According to ML-RPBE, the tetragonal CuMnFe2 (112) surface (space group P4_2/mmc) has a H adsorption energy (RPBE) of -0.57 eV.